Machine-learning estimates, not calculations

SiO2 (space group P3221), P migration by the vacancy mechanism, α-quartz, on O's site, paired with a vacancy of O, charge +3 / ML-estimated DFT (r2SCAN) / migration barrier: 3.48 eV
rhombohedral LaAlO3 (space group R-3c), Ga on La's site next to interstitial H / ML-estimated hybrid DFT (HSE06) / binding energy E_b ((Ga_{La}-H_{i})[+1] from Ga_{La}[0] + H_{i}[+1], positive if bound): 0.85 eV
monoclinic hafnia, Fe–C defect pair (Fe_{i}–C_{Hf}) / estimated hybrid DFT (HSE06) / binding energy E_b ((C_{Hf}-Fe_{i})[+4] from C_{Hf}[+1] + Fe_{i}[+3], positive if bound): 1.96 eV
4H-silicon carbide (space group P6_3mc), Zn–Si defect pair (ZnC–SiC) / surrogate hybrid DFT (HSE06) (remark: shallow levels aren't counted) / (-1/-2) double acceptor level above the valence band: 2.15 eV
zincblende boron nitride, F–C defect pair (F_{i}–C_{N}) / ML-estimated hybrid DFT (HSE06) / binding energy E_b ((C_{N}-F_{i})[-2] from C_{N}[-1] + F_{i}[-1], positive if bound): -0.79 eV
zircon-type hafnium silicate, Mg–La defect pair (MgSi–LaSi) / ML-estimated hybrid DFT (HSE06) (remark: shallow levels aren't counted) / (+1/0) donor level above the valence band: 1.25 eV
2H-WS2 (space group P63/mmc), C on S's site next to Se on S's site / estimated hybrid DFT (HSE06) / binding energy E_b ((C_{S}-Se_{S})[-1] from C_{S}[-1] + Se_{S}[0], positive if bound): 0.03 eV
monoclinic zirconium dioxide, F–B defect pair (F_{i}–B_{Zr}) / estimated hybrid DFT (HSE06) (remark: shallow levels aren't counted) / (0/-2) transition level below the conduction band: 3.38 eV
2H-MoS2 (space group P63/mmc), Se on S's site next to interstitial O / ML-hybrid DFT (HSE06) / binding energy E_b (n-type limit, E_F = E_c, positive if bound): -0.07 eV
zincite (zinc oxide), Be–Al defect pair (BeZn–AlZn) / ML-estimated hybrid DFT (HSE06) / binding energy E_b ((Al_{Zn}-Be_{Zn})[+1] from Al_{Zn}[+1] + Be_{Zn}[0], positive if bound): -0.02 eV
monoclinic ordered Hf0.5Zr0.5O2 (space group Pc), Si–La defect pair (SiZr–LaZr), an ordered alloy / ML-predicted hybrid DFT (HSE06) / binding energy E_b ((La_{Zr}-Si_{Zr})[-1] from La_{Zr}[-1] + Si_{Zr}[0], positive if bound): 0.58 eV
germanium-I, K–Cr defect pair (K_{i}–Cr_{i}) / ML-predicted hybrid DFT (HSE06) / binding energy E_b (E_F = E_v + E_g/2, positive if bound): 0.03 eV
beta-Ga2O3 (space group C2/m), B on Ga's site next to Fe on Ga's site / ML-estimated hybrid DFT (HSE06) / binding energy E_b ((B_{Ga}-Fe_{Ga})[0] from B_{Ga}[0] + Fe_{Ga}[0], positive if bound): 0.08 eV
w-aluminum nitride, Y–P defect pair (YAl–PN) / ML-predicted hybrid DFT (HSE06) (remark: shallow levels aren't counted) / (+4/+3) transition level above the valence band: 0.34 eV
wurtzite gallium nitride, Zr–O defect pair (ZrGa–ON) / surrogate hybrid DFT (HSE06) / binding energy E_b (n-type limit, E_F = E_c, positive if bound): -0.15 eV
β-silicon nitride (space group P6_3/m), O–P defect pair (O_{i}–P_{N}) / ML-predicted hybrid DFT (HSE06) / binding energy E_b ((P_{N}-O_{i})[0] from P_{N}[0] + O_{i}[0], positive if bound): 2.16 eV